- Co9 Si1 Y2 in P4/mmm: ML-r2SCAN meta-GGA spectral width of the indefinite-permittivity range 0.000 eV
- Au1 Ca2 Cu1 Pt1 in C2/c: ML-r2SCAN meta-GGA spectral width of the indefinite-permittivity range 0.000 eV
- Nb4In2Si3MoW2 in P-1: ML-r2SCAN meta-GGA spectral width of the indefinite-permittivity range 0.000 eV
- YSiRh4Sb2 in R-3m: ML-r2SCAN meta-GGA spectral width of the indefinite-permittivity range 0.000 eV
- TaRu5Ca4 in P4/mmm: ML-r2SCAN meta-GGA spectral width of the indefinite-permittivity range 0.000 eV
- Ni9Pd10Rh6 in R-3: ML-r2SCAN meta-GGA spectral width of the indefinite-permittivity range 0.000 eV
- Ca1 Ni1 Pr1 in Cmcm: ML-r2SCAN meta-GGA spectral width of the indefinite-permittivity range 0.000 eV
- Al2 Hf2 Pd1 Sr3 in P3m1: ML-r2SCAN meta-GGA spectral width of the indefinite-permittivity range 0.000 eV
- Cu9 La2 Sb5 in C2/m: ML-r2SCAN meta-GGA spectral width of the indefinite-permittivity range 0.000 eV
- Ba1 Ge3 Mg5 in Cmcm: ML-r2SCAN meta-GGA spectral width of the indefinite-permittivity range 0.000 eV
- Al1 Pt4 Zr1 in Cmcm: ML-r2SCAN meta-GGA spectral width of the indefinite-permittivity range 0.000 eV
- Mg1 Nb1 Pd2 in P4/mmm: ML-r2SCAN meta-GGA spectral width of the indefinite-permittivity range 0.000 eV
- C4 Nb3 Sc1 in C2/m: ML-r2SCAN meta-GGA spectral width of the indefinite-permittivity range 0.000 eV
- Lu3S4 in Cmmm: ML-r2SCAN meta-GGA spectral width of the indefinite-permittivity range 0.009 eV
- Al1 Mg1 Ni2 in P4/mmm: ML-r2SCAN meta-GGA spectral width of the indefinite-permittivity range 0.000 eV
- Cu1 Pd2 Te4 in C2/m: ML-r2SCAN meta-GGA spectral width of the indefinite-permittivity range 0.000 eV